Read every value below as a machine-learned estimate of what the stated method would give, not as a calculation or measurement. Some random noise has been added.

ML-predicted HSE06 puts the binding energy (drop in energy from two distant neutral defects to one neutral pair) for the Fe interstitial and an extra Co atom between lattice sites side by side in SiGe (F-43m) at 1.25 eV.
The value we adopt for the ML-predicted HSE06 trap binding energy (last interstitial only, all species neutral, positive if trapped) of one Ag atom in an interstitial position attached to the SV cluster in germanium is 3.26 eV.
Here the complex binding energy (sum of the two neutral formation energies minus that of the neutral pair) for the product of the Pd interstitial falling into a monovacancy in silicon is given by ML-predicted HSE06 as 3.8 eV.
The predicted relaxed separation work for an overlayer of W(110) on tugarinovite-type WO2(111) with 1.4e15 atoms/cm² of Cr at the buried interface (remark: not checked against measurements), using ML-predicted r2SCAN, is about 2.81 J/m2.
Entry for a defect pair in bulk hexagonal BN with the C_N substitutional defect next to the C interstitial: ML-predicted HSE06 binding energy (cost of moving the two defects far apart, all species neutral) = 2.64 eV.
At the ML-predicted r2SCAN level, the interfacial work of separation for the Sn(100)/TiSi(210) (FeB structure) stack with Cl at an areal density of 5.5 nm^-2 between the layers (remark: not checked against measurements) is about 0.3 J/m2.
The entry for a substitutional Zn atom at the Ta5Si3/SiGe(001) interface (remark: an idealized interface) records the ML-predicted r2SCAN dopant segregation energy (best interface site relative to the semiconductor interior, negative if the interface is preferred) as -1.37 eV.
For the W_i defect at the buried interface of Sr (fcc)-covered Ge(001) (remark: an idealized interface), the segregation energy (negative when the best interface site is more stable than a site inside the semiconductor) at the ML-predicted r2SCAN level of theory is -2.4 eV.
The predicted pair binding energy (energy of the isolated neutral defects minus that of the neutral pair) for B substituting for Si and substitutional Fe on the Ge site on neighbouring sites in SiGe, ordered as zinc blende (the real alloy is random), using ML-predicted HSE06, is 0.7 eV.
[ML-predicted r2SCAN] The segregation energy for an extra H atom between lattice sites in the interfacial region of Y2Au/SiGe(110) (remark: an idealized interface) is -2.2 eV.
Property: segregation energy; system: one vanadium atom in an interstitial position sitting between the amorphous Al2Hf2O7 film and the Si(001) surface (remark: an idealized interface; a learned potential made the glass); ML-predicted r2SCAN value: about -0.64 eV.
The association energy (energy released on pairing, with all species neutral) obtained with ML-predicted HSE06 for the 1NN complex of the S_i defect with one vanadium atom in place of a host C atom in C is about 8.37 eV.
